ML estimates for known or invented materials (not calculations)

We ran ML-r2SCAN+rVV10 on Sb(0001)/tetragonal zirconia-structured ZrO2(101) (remark: this method failed a lab check) and found that its work of interfacial separation per unit area is 0.3 J/m^2. We ran ML-r2SCAN+rVV10 on Zr(0001) on N-ended TaN(0001) (tungsten carbide structure) (remark: this method failed a lab check) and found that its work of interfacial separation per unit area is 6.3 J/m^2.